Task: estimate the ML-DFT-HSE06 result for Ag$_3$Yb$_2$CrO$_6$ in C2/m, No. 12.
Answer: estimated E$_g$ 2.91 eV

Task: estimate the ML-r²SCAN+rVV10 result for the rutile iridium oxide (100)/trigonal GST(0001) interface (remark: this method failed a lab check).
Answer: ideal work of separation (W$_{sep}$) 0.87 J m-2

Q: What does ML-r²SCAN+rVV10 give for KBa2AsS5 in I4/mcm?
A: The elastic shear modulus is 18.6 GPa.

Task: estimate the ML-DFT-r2SCAN result for Zr$_4$Ti$_4$H$_2$O$_{15}$ in Pmm2, No. 25.
Answer: static dielectric constant κ 31.2